Estimates for ideal, clean interfaces

Pt(111) on top of rutile-type TiO<sub>2</sub>(100) by estimated r2SCAN+rVV10 (remark: this method failed a lab check: a work of adhesion's change between two substrates) → work of separation 0.7 J/m^2
Pm-3m Sc3InN(110) on Pbam Ti9Se2(010) by estimated r2SCAN+rVV10 → work of separation 1.86 J/m^2
Nb<sub>5</sub>Si<sub>3</sub>(110) with an YCu<sub>5</sub>(0001) overlayer by estimated r2SCAN+rVV10 → work of separation 3.49 J/m^2
R32 Ni3Se2(10-11) on I-4 ZnIn2Se4(001) by estimated r2SCAN+rVV10 (remark: this method failed a lab check: work of separation) → work of separation 0.92 J/m^2
Fm-3m ThGe(100) on Im-3m Fe(110) by estimated r2SCAN+rVV10 → work of separation 3.12 J/m^2
Ge<sub>2</sub>Sb<sub>2</sub>Te<sub>5</sub>(0001) with a MoC(10-11) overlayer by estimated r2SCAN+rVV10 (remark: this method failed a lab check: work of separation) → work of separation 1.61 J/m^2
R-3m PdCoO2(01-12) on I4/mmm Sr4P2O(110) by estimated r2SCAN+rVV10 (remark: this method failed a lab check: work of separation) → work of separation 1.06 J/m^2
t-HfO<sub>2</sub>(001) with a SrHfO<sub>3</sub>(010) overlayer by estimated r2SCAN+rVV10 → work of separation 1.93 J/m^2
BAs(111)A with an AuSn<sub>4</sub>(001) overlayer by estimated r2SCAN+rVV10 (remark: this method failed a lab check: work of separation) → work of separation 1.55 J/m^2
SrCaGe(001) with a TiSi<sub>2</sub>(001) (Fddd) overlayer by estimated r2SCAN+rVV10 (remark: this method failed a lab check: work of separation) → work of separation 1.43 J/m^2
TiO<sub>2</sub>(101) (I4<sub>1</sub>/amd) with a hexagonal GaN(11-20) overlayer by estimated r2SCAN+rVV10 → work of separation 0.86 J/m^2
HoHg(100) with a Sb(0001) overlayer by estimated r2SCAN+rVV10 → work of separation 1.89 J/m^2